Machine-learning estimates, not calculations

formula; method; remark; W_sep [J m-2]
tetragonal Nb₅Ge₃(211)/bcc Nb(110) junction; ML-r2SCAN+rVV10; -; 3.9
P63/m LaBr3(10-10) on Cmcm TlI(010); ML-r2SCAN+rVV10; -; 0.23
NiSi(011) (MnP structure) covered by Ga(010); ML-r2SCAN+rVV10; this method has passed no lab check, and failed one on pairs that react; 2.23
bcc V(100)/CrB-type TaB(111) junction; ML-r2SCAN+rVV10; -; 4.97
OsB₂(210) (ruthenium diboride structure) covered by RuAl(110); ML-r2SCAN+rVV10; this method has passed no lab check, and failed one on pairs that react; 3.79
Pm-3m SrTl(111) on P-3m1 Ge2As2Te5(0001); ML-r2SCAN+rVV10; this method failed a lab check: work of separation; 1.28
P-3m1 MgBr2(0001) on Fm-3m Li2O(111); ML-r2SCAN+rVV10; -; 0.21
fluorite-type PrH₂(110)/orthorhombic Hf₃AlN(010) junction; ML-r2SCAN+rVV10; -; 1.97
monoclinic Ni₃Sn₄(001)/TiSi₂(001) (Fddd) junction; ML-r2SCAN+rVV10; -; 2.55
bcc K(100)/orthorhombic LaRh(001) junction; ML-r2SCAN+rVV10; -; 0.61
cubic PbTiO₃(110)/rocksaline MgMoN₂(101̄2) junction; ML-r2SCAN+rVV10; -; 1.6
MAX-phase Ti₂AlN(0001)/anti-ThCr2Si2-type Gd₂BiO₂(103) junction; ML-r2SCAN+rVV10; -; 3.17